Estimates, from a fitted model

# ML-estimated formation energy [eV/at.]; ML-estimated shear modulus [gigapascals]; ML-estimated bulk modulus [GPa]
Mn5NiO10 (manganese nickel oxide) | -1.9 60 140
Y-Cu compound Y2Cu17 | -0.13 45.7 120
Na-Al-Pt compound Na3Al5Pt9 | -0.77 65 150
caesium selenide (Cs2Se) | -1.3 5.8 14
Bi2Rb3Se6F3 | -1.3 11.3 20
Ni-Sn compound Ni2Sn3 | -0.25 47.3 110
Cs3Bi0.07Sb1.93Cl9 | -1.6 7.4 14
Cr7Si3 | -0.29 136 170
rhombohedral erbium oxide fluoride | -4.2 74 150
Zn2Ge (zinc germanide) | -0.04 36.2 71
HoVSe4 (holmium vanadium selenide) | -1.2 20.8 51
Zn-Hg compound ZnHg2 | -0.01 13.9 42
TiK2Cs2H2F10 | -2.9 9.4 21
Rh2Te (rhodium telluride) | -0.24 45.8 160
Al-Ru compound Al3Ru | -0.53 79 130
Y15Fe2CoO27 | -3.5 65 160